Estimates for ideal, clean interfaces

When RbI(100) with a hexagonal GaN(10-10) overlayer is calculated with surrogate r²SCAN+rVV10, the ideal work of separation is 0.7 J/m2.
We ran surrogate r²SCAN+rVV10 on Zr(0001) with a K(110) overlayer and found that its ideal work of separation is 0.95 J/m2.
When hexagonal CdS(10-10) with a Li3Sb(100) overlayer is calculated with surrogate r²SCAN+rVV10, the ideal work of separation is 0.98 J/m2.
When LiNbO2(0001) with a monoclinic MoO2(10-1) overlayer is calculated with surrogate r²SCAN+rVV10 (remark: this method failed a lab check: work of separation), the ideal work of separation is 1.32 J/m2.
When hexagonal GaN(11-20) with a Pd7Se2(001) overlayer is calculated with surrogate r²SCAN+rVV10 (remark: this method failed a lab check: work of separation), the ideal work of separation is 1.8 J/m2.
We ran surrogate r²SCAN+rVV10 on Os(0001) with a Ti5Al2C3(0001) overlayer and found that its ideal work of separation is 5.64 J/m2.
When Ti3AlN(100) with a MgAu(100) overlayer is calculated with surrogate r²SCAN+rVV10, the ideal work of separation is 2.7 J/m2.
When OsP2(101) with a Ba3TiS5(001) overlayer is calculated with surrogate r²SCAN+rVV10, the ideal work of separation is 1.19 J/m2.
When LiNbO2(0001) with a bcc W(110) overlayer is calculated with surrogate r²SCAN+rVV10 (remark: this method failed a lab check: work of separation), the ideal work of separation is 0.88 J/m2.
When Si2N2O(110) with a Th(100) overlayer is calculated with surrogate r²SCAN+rVV10 (remark: this method failed a lab check: work of separation), the ideal work of separation is 2.56 J/m2.
We ran surrogate r²SCAN+rVV10 on 4H SiC(0001)A with a hexagonal GaN(0001)A overlayer and found that its ideal work of separation is 4.15 J/m2.
When TiAlN2(001) [rock salt (100)] with an AlB2-type YSi2(11-20) overlayer is calculated with surrogate r²SCAN+rVV10, the ideal work of separation is 1.59 J/m2.
When Pm-3m TlCl(110) on F-43m AlP(100) is calculated with surrogate r²SCAN+rVV10, the ideal work of separation is 0.89 J/m2.
We ran surrogate r²SCAN+rVV10 on SrZnF4(001) with a Ba2HfS4(001) overlayer and found that its ideal work of separation is 0.63 J/m2.
When V2MoO8(010) with a Zn(0001) overlayer is calculated with surrogate r²SCAN+rVV10 (remark: this method failed a lab check: work of separation), the ideal work of separation is 0.89 J/m2.
When RbDyO2(0001) with a TiSb2(101) overlayer is calculated with surrogate r²SCAN+rVV10 (remark: this method failed a lab check: work of separation), the ideal work of separation is 0.32 J/m2.
When P-62m TaN(11-20) on P4/nmm LaOBr(001) is calculated with surrogate r²SCAN+rVV10 (remark: this method failed a lab check: work of separation), the ideal work of separation is 0.28 J/m2.
When BiInO3(100) with an Al(100) overlayer is calculated with surrogate r²SCAN+rVV10 (remark: this method failed a lab check: work of separation), the ideal work of separation is 2.08 J/m2.
We ran surrogate r²SCAN+rVV10 on the interface between AgMg(110) and VN(110) (rock salt structure) (remark: this method has passed no lab check, and failed one on pairs that react) and found that its ideal work of separation is 2.27 J/m2.
When ZrSiO4(100) with an Ac(111) overlayer is calculated with surrogate r²SCAN+rVV10 (remark: this method failed a lab check: work of separation), the ideal work of separation is 1.42 J/m2.
We ran surrogate r²SCAN+rVV10 on Ru(10-11) with an YbPd(110) overlayer and found that its ideal work of separation is 3.38 J/m2.
We ran surrogate r²SCAN+rVV10 on Ni(110) with a Cu(111) overlayer and found that its ideal work of separation is 3.57 J/m2.
When tetragonal ZrO2(101) with a Rh(100) overlayer is calculated with surrogate r²SCAN+rVV10 (remark: this method failed a lab check: work of separation), the ideal work of separation is 1.59 J/m2.
When Fm-3m LaS(100) on Fm-3m Th(111) is calculated with surrogate r²SCAN+rVV10, the ideal work of separation is 1.4 J/m2.
We ran surrogate r²SCAN+rVV10 on RuS2(100) with a GdGaO3(100) overlayer and found that its ideal work of separation is 1.08 J/m2.
When P4/mmm CuAu(110) on P213 PdGa(111) is calculated with surrogate r²SCAN+rVV10, the ideal work of separation is 2.69 J/m2.
When LaSF(001) with a KMgH3(100) overlayer is calculated with surrogate r²SCAN+rVV10, the ideal work of separation is 0.24 J/m2.
When C2/c SnNb2O6(100) on Pmc21 InGaN2(010) [wurtzite (10-10)] is calculated with surrogate r²SCAN+rVV10, the ideal work of separation is 1.03 J/m2.
We ran surrogate r²SCAN+rVV10 on Pm-3m TaIr3(100) on Fm-3m SrO(100) (remark: this method failed a lab check: work of separation) and found that its ideal work of separation is 1.21 J/m2.
When Ba2ZnBi2(011) with a PtSi(011) overlayer is calculated with surrogate r²SCAN+rVV10 (remark: this method failed a lab check: work of separation), the ideal work of separation is 1.35 J/m2.
We ran surrogate r²SCAN+rVV10 on Pa-3 CuS2(110) on P-3m1 Pr2O2Se(01-11) (remark: this method failed a lab check: work of separation) and found that its ideal work of separation is 0.94 J/m2.
We ran surrogate r²SCAN+rVV10 on Ba(110) on ScPO4(100) (zircon structure) (remark: this method failed a lab check: a work of adhesion's change between two substrates) and found that its ideal work of separation is 0.81 J/m2.